# Approximate values from a learned model (not first-principles results)

ML-r2SCAN+rVV10 gives the tetragonal ZnP₂(001)/monoclinic YTaO₄(010) interface a smallest cross-interface atomic separation of 2.12 Å. ML-r2SCAN+rVV10 gives the rhombohedral Ti₈C₅(011̄2)/cubic MgSe(100) interface a smallest cross-interface atomic separation of 2.26 Å.